Machine-learning estimates, not calculations

Formula	Space group	System	Method	Result
InGaZnO4	P2/m	extra, interstitial cobalt atom beside a missing gallium atom, an ordered alloy	ML-predicted HSE06	fixed-charge binding energy (q = 0) 4.27 eV
silicon	-	Sn on Si's site next to interstitial Fe	surrogate HSE06	binding energy in the neutral charge state -0.01 eV
3C-GaP	-	complex of Cd at a site normally held by Ga and C at a site normally held by P at nearest-neighbour separation	ML-HSE06	neutral-state association energy 0.02 eV
zinc-blende ZnSe	-	F on Se's site next to a vacancy of Zn	surrogate HSE06	binding energy when E_F lies at mid-gap 1.51 eV